Estimated by a model fitted to DFT

Formula, Space group, Case, Theory, Result
α-Al2O3, R-3c, Si_Al–Te_O pair, ML-estimated HSE06 hybrid DFT, association energy for Si_Al′′′ + Te_O^{×} ⇌ (Si_Al–Te_O)′′′ (isolated defects minus complex) 1.56 eV
wurtzite AlN, P63mc, Hf on Al's site next to interstitial Cr, estimated HSE06 hybrid DFT, association energy for Hf_Al^{•} + Cr_i^{••} ⇌ (Hf_Al–Cr_i)^{•••} (isolated defects minus complex) -0.98 eV
monoclinic HfO2, P21/c, S_O–Na_i pair, ML-predicted HSE06 hybrid DFT, association energy for neutral defects (isolated defects minus complex) 0.34 eV
cubic diamond (C), -, In_C–Se_C pair, estimated HSE06 hybrid DFT, association energy for In_C′ + Se_C^{×} ⇌ (In_C–Se_C)′ (isolated defects minus complex) 0.07 eV
diamond cubic Si, Fd-3m, Ag_Si–B_Si pair, estimated HSE06 hybrid DFT, association energy for Ag_Si^{•} + B_Si′ + h⁺ ⇌ (Ag_Si–B_Si)^{•} (isolated defects minus complex) 0.73 eV
wurtzite GaN, P63mc, P on N's site next to Y on Ga's site, surrogate HSE06 hybrid DFT, association energy for P_N^{•} + Y_Ga^{×} + 3 h⁺ ⇌ (P_N–Y_Ga)^{••••} (isolated defects minus complex) 0.2 eV
ordered Hf0.5Zr0.5O2, Pc, "Fe_Hf–In_Hf pair, ordered alloy structure", estimated HSE06 hybrid DFT, association energy for Fe_Hf′′′′ + In_Hf′ ⇌ (Fe_Hf–In_Hf)′′′′′ (isolated defects minus complex) -0.37 eV
bixbyite In2O3, -, Sr_In–O_i pair, ML-predicted HSE06 hybrid DFT, association energy for neutral defects (isolated defects minus complex) 1.43 eV
Ge-I, -, Be_Ge–Ga_Ge pair, ML-HSE06 hybrid DFT, association energy for Be_Ge′′ + Ga_Ge′ ⇌ (Be_Ge–Ga_Ge)′′′ (isolated defects minus complex) -0.84 eV
zinc-blende InP, -, La_In–Si_In pair, ML-estimated HSE06 hybrid DFT, association energy for La_In^{×} + Si_In^{•} ⇌ (La_In–Si_In)^{•} (isolated defects minus complex) 0.15 eV
4H-SiC, -, Na_i–Si_i pair, ML-estimated HSE06 hybrid DFT, association energy for Na_i^{•} + Si_i′′ ⇌ (Na_i–Si_i)′ (isolated defects minus complex) 1.9 eV
monoclinic Ga2O3, -, Ta_Ga–N_i pair, estimated HSE06 hybrid DFT, association energy for Ta_Ga^{×} + N_i′ ⇌ (Ta_Ga–N_i)′ (isolated defects minus complex) 0.84 eV